Estimates, from a fitted model

# ML-estimated thermal conductivity [W/(cm K)]; ML-estimated atomic volume [Å³]
Sr3In0.75Ga0.25As3, 0.0110, 28.9
LaHg3As3 (Pnma), 0.0103, 24.9
NiCS3 (R-3c), 0.0430, 16.32
AgTlF2 (I4/mcm), 0.0053, 17.88
HoInF6, 0.0342, 16.86
MgCu2SnSe4, 0.0266, 23.8
LiTl2I3, 0.00279, 35.8
Al3GaO3F6, 0.078, 10.01